Machine-learning estimates, not calculations

When I-4 Zr₃Te(100)/P4/mmm SrNb₄O₆(001) is calculated with ML-predicted r2SCAN+rVV10, the work of separation is 2.17 J/m².
When Pnma Sb₂Se₃(101)/P-3m1 CaMg₂As₂(10-11) is calculated with ML-predicted r2SCAN+rVV10, the work of separation is 0.49 J/m².
When P63/mmc Ho(0001) on P4/mmm PdHg(110) is calculated with ML-predicted r2SCAN+rVV10, the work of separation is 2.98 J/m².
When P-3m1 Co₂AlSi₂(11-20)/Im-3m K(110) is calculated with ML-predicted r2SCAN+rVV10, the work of separation is 1.12 J/m².
When a Ce(001) coating on PtCoO₂(01−12) is calculated with ML-predicted r2SCAN+rVV10 (remark: this method has passed no lab check, and failed one on pairs that react), the work of separation is 3.92 J/m².
When I4/mcm Zr₂Si(001)/I4/mmm K₂MgH₄(001) is calculated with ML-predicted r2SCAN+rVV10 (remark: this method failed a lab check: work of separation), the work of separation is 0.61 J/m².
When P-3m1 Ge₂As₂Te₅(0001)/I4₁/amd Mg₂NF(101) is calculated with ML-predicted r2SCAN+rVV10, the work of separation is 0.44 J/m².
We ran ML-predicted r2SCAN+rVV10 on In(101) on Ru-ended RuSi(111) (caesium chloride structure) (remark: this method has passed no lab check, and failed one on pairs that react) and found that its work of separation is 2.53 J/m².